Estimates, from a fitted model

Columns: ML-estimated cell parameter a [Å]; ML-estimated highest optical mode frequency [wavenumbers]; ML-estimated mean atomic volume [Å³]; ML-estimated formation enthalpy [eV/at.]
ClF (Fm-3m): 6.9 626 20 -0.46
Ca11Sb4S24 (I41): 9.3 394 24 -1.41
Sr2Fe0.39Ru0.61O4 (I4/mmm): 4.40 694 13.7 -2.49
Zr3Ga (Pm-3n): 5.18 234 21 -0.40
AlZn2In (Fm-3m): 5.84 206 18.0 -0.03
Sc0.98Tm0.02CuO2 (R-3m): 3.27 710 12.9 -2.67
RbEu(FeSb)4 (I4/mmm): 4.31 270 24 -0.34
Li2MgRh (Fm-3m): 6.03 426 14.8 -0.22